At the ML-r2SCAN+rVV10 level, amorphous yttrium zirconium tantalum oxide (Zr/(Y+Zr+Ta) = 0.26, Ta/(Y+Zr+Ta) = 0.25) (remark: a learned potential made the glass) shows a Young's modulus of 118 GPa. According to ML-r2SCAN+U, Rb2GeFeSe4 [I-4] has a mean electron effective mass of 2.7 m_e. According to ML-r2SCAN+D3, a-Te-Ge-Si (19 at.% Ge and 12 at.% Si, balance Te) (remark: a learned potential made the glass) has a predicted gap without tail states of 1.0 eV. At the ML-DFT (r2SCAN) level, LiZnAl3H12 [P21/m] shows a mean electron effective mass of 1.0 m_e. At the ML-r2SCAN, quasi-harmonic to first order level, Ag2CuMgF6 [P21/c] shows a mean linear thermal expansion at 300 K by r2SCAN of 19 10⁻⁶/K. At the ML-DFT (r2SCAN) level, Sr2PdPt2 [Immm] shows a shear modulus of 32 GPa. At the ML-DFT (r2SCAN) level, a-SiAlLaON (25 at.% Si, 11.5 at.% Al, 3.2 at.% La, 36.8 at.% O and 23.5 at.% N) (remark: a learned potential made the glass) shows a formation energy of -2.3 eV/atom. At the ML-r2SCAN+rVV10 level, NbSe2(0001) on top of rhombohedral Al2O3(0001) (remark: this method failed a lab check) shows a work of separation of 0.5 J/m². At the ML-DFT (r2SCAN) level, Ga5S4 [I4/m] shows a formation energy of -0.5 eV/atom. At the ML-r2SCAN+U level, MnOF [P41212] (at 300 K) shows an isotopically pure lattice thermal conductivity of 12 W/(m K). At the ML-r2SCAN+rVV10 level, monolayer WS2 on Sb(0001) shows a unrelaxed work of separation of 0.3 J/m². At the ML-DFT (r2SCAN) level, a neutral vacant N site in K4Pa3NpN8 [R-3m] (N-rich) shows a formation energy of 3.1 eV. According to ML-DFT (r2SCAN), NbS in contact with SiGe(001) has an interface energy of 0.5 J/m². According to ML-r2SCAN+rVV10, the Ru(0001)/La2SiO5(100) (X1 oxyorthosilicate type) interface (remark: this method failed a lab check) has a work of separation of 1.2 J/m². At the ML-DFT (r2SCAN) level, Mg2Zr15Be4Sb3 [P-4m2] shows a shear modulus of 52 GPa. According to ML-hybrid DFT (HSE06), AgMgScF6 [P-31c] has an electronic permittivity of 2.1.